Ca2ZnHfS5 (Cmc21) was studied in ML-HSE06, where its optical dielectric constant equals 5.8.

Within ML-HSE06, Ni1 O6 Si1 W1 (I4<sub>1</sub>/amd, no. 141) is found to have an optical dielectric constant of 4.5.

Within ML-r2SCAN and r2SCAN+rVV10, S2 Te1 (P-3m1, no. 164) is found to have an optical dielectric constant of 18.

H6 K2 Li1 Lu1 (Fm-3m, no. 225) was studied in ML-HSE06, where its optical dielectric constant equals 3.2.

Within ML-HSE06, P2 Se6 Sr2 (Ima2, no. 46) is found to have an optical dielectric constant of 5.5.

La1 Mn1 O8 P2 (C2, no. 5) was studied in ML-HSE06, where its optical dielectric constant equals 3.3.

Within ML-HSE06, B2 Cs1 F8 Na1 (R-3, no. 148) is found to have an optical dielectric constant of 1.9.

Ag2 B1 Ga1 S4 (I-4, no. 82) was studied in ML-HSE06, where its optical dielectric constant equals 6.2.

Li2 Pb2 S6 U1 (C2/m, no. 12) was studied in ML-r2SCAN, where its high-frequency dielectric constant ε<sub>∞</sub> (r2SCAN) equals 7.3.

Within ML-HSE06, on the structure from r2SCANh, C<sub>7</sub>H<sub>8</sub>O<sub>3</sub>S (P2<sub>1</sub>2<sub>1</sub>2<sub>1</sub>, no. 19) is found to have an optical dielectric constant ε<sub>∞</sub> calculated with HSE06 of 2.7.

Within ML-r2SCAN, Ge1 Hf2 O8 Ti1 (P4<sub>2</sub>/n, no. 86) is found to have a high-frequency dielectric constant ε<sub>∞</sub> (r2SCAN) of 5.0.

Al3In3Sb2Te2Se7 (Pca21) was studied in ML-r2SCAN, where its high-frequency dielectric constant ε<sub>∞</sub> (r2SCAN) equals 8.